Estimates from a network trained on simulations for real and hypothetical materials (not simulated directly):

crystalline Ta3Hf on amorphous ZrO2 by ML-r2SCAN (remark: a learned potential made the glass; this method failed a lab check) -> effective work function of the metal on the dielectric 3.65 eV
tetragonal CdSiSO6 [I41/amd] by ML-r2SCAN -> clamped-ion permittivity ε_∞ computed with the r2SCAN functional 3.00
Sb4Se3S [Pmc21] by ML-r²SCAN+rVV10 -> predicted band gap 0.28 eV
Ca2SeS [R-3m] by ML-r2SCAN -> shear modulus 39.3 GPa
amorphous B0.7Dy0.3O1.5 on GaSb by ML-r²SCAN with hybrid band edges (remark: a learned potential made the glass; this method failed a lab check; 4f levels left out) -> conduction band offset of the insulator with respect to the semiconductor 3.37 eV
a-Si–Sr–O (32.89 at.% Si, 0.67 at.% Sr and 66.44 at.% O) by ML-HSE06 (remark: a learned potential made the glass) -> predicted band gap E_g including band-tail states 6.07 eV
Sc3Pt–a-HfSiO4 interface by ML-r2SCAN (remark: a learned potential made the glass; this method failed a lab check) -> effective work function of the metal on the dielectric 3.73 eV
Ti2FeNO7 [Cc], Fe migration by the vacancy mechanism, charge: 2, path: the easiest by ML-r²SCAN on a learned potential's paths -> E_mig 1.58 eV